formula & space group & system & functional & remark & result \\
\hline
Mn$_{3}$Cr$_{2}$Si$_{3}$O$_{12}$ garnet & - & - & ML-r2SCAN+U & - & mean electron mass 8.7 m_e \\
Rb$_{2}$KInBr$_{6}$ & Fm$\bar{3}$m & - & ML-r2SCAN+U+rVV10 & - & hole mass 2.41 m_e \\
junction between β-In$_{0.5}$Al$_{1.5}$O$_{3}$ and β-In$_{0.5}$Al$_{0.5}$GaO$_{3}$ on β-Al$_{0.25}$Ga$_{1.75}$O$_{3}$(001) & - & - & an ML model of a dielectric-dependent hybrid+SOC & this method failed a lab check & hole barrier from the first layer into the second -0.50 eV \\
Ba$_{3}$CaSb$_{2}$O$_{9}$ & P4$_{1}$22 & - & ML-r2SCAN & - & electronic permittivity by r2SCAN 3.71 \\
a-(ZnO)$_{0.66}$(GeO$_{2}$)$_{0.19}$(WO$_{3}$)$_{0.15}$ & - & - & ML-r2SCAN with HSE06's shift & a learned potential made the glass; this method failed a lab check & predicted Tauc gap 3.69 eV \\
interface between TiN(001) and ruthenium diboride-structured OsB$_{2}$(210) & - & - & ML-r2SCAN+rVV10 & this method failed a lab check & work of separation 2.11 J/m² \\
Y$_{4}$CoLu$_{3}$W$_{4}$O$_{24}$ & P1 & - & ML-r2SCAN+rVV10 & - & energy of formation -3.16 eV/atom \\
Sr$_{2}$InVO$_{6}$ & Fm$\bar{3}$m & - & ML-r2SCAN & - & predicted band gap 2.00 eV \\
Na$_{3}$AgO$_{2}$ & Ibam & $\mathrm{N_{O}}$ defect & ML-r2SCAN with HSE06 band edges & further charges may be stable & transition level above valence band (0/-1) 1.66 eV \\
La$_{3}$Ga$_{6}$SnPt$_{6}$Au & P4/nmm & - & ML-r2SCAN & - & plasma frequency 4.30 eV \\
SiC & P63mc & interstitial H & an ML model of the study of a defect (r2SCAN, against HSE06's band edges) & further charges may be stable & defect's formation energy in mid-gap, under the growth that favours it 3.01 eV \\
Fe$_{74}$Ta$_{15}$W$_{11}$ metallic glass & - & - & ML-r2SCAN & a learned potential made the glass & formation energy 0.21 eV/atom \\
monolayer SnS on CoSi2(110) & - & - & ML-r2SCAN+rVV10 & - & unrelaxed work of separation 1.46 J/m² \\
La$_{4}$Zn$_{2}$SrAl & R$\bar{3}$m & - & ML-r2SCAN & - & bulk modulus 34.7 GPa \\
NiCuZn & P3m1 & - & ML-r2SCAN & - & bulk modulus 164 GPa \\
P-1 In4Sn3O12(001) on Pnma SrH2(001) & - & - & ML-r2SCAN+rVV10 with HSE06 band edges & - & valence offset (film less substrate) -1.39 eV \\
AgAl$_{3}$As$_{2}$S$_{2}$ & P$\bar{4}$m2 & - & ML-r2SCAN & - & mean electron mass 0.34 m_e \\
amorphous Se67Al33 oxide & - & - & ML-r2SCAN & a learned potential made the glass & formation energy -1.99 eV/atom \\
LaMoN$_{3}$ & R3c & - & ML-r2SCAN & - & shear modulus 49 GPa \\
a-(TiO$_{2}$)$_{0.486}$(ZrO$_{2}$)$_{0.432}$(Al$_{2}$O$_{3}$)$_{0.081}$ & - & - & ML-r2SCAN+rVV10 & a learned potential made the glass & density 4.53 g/cm³ \\
amorphous SiO2/HfO2 with an oxide layer of 75% Th and 25% Mo & - & - & ML-r2SCAN & a learned potential made the glass; this method failed a lab check; the HfO2 is largely crystalline & threshold shift -0.314 V \\
Tm2Zr2TiO9 & P21/c & - & ML-r2SCAN+U & - & bulk modulus 184 GPa \\
Ti4Bi2C3O14 & Cm & Bi vacancy & ML-r2SCAN with HSE06 band edges & further charges may be stable & transition level above valence band (0/-1) 0.71 eV \\
YMo$_{2}$Co$_{10}$ & Immm & - & ML-r2SCAN & - & shear modulus 70 GPa \\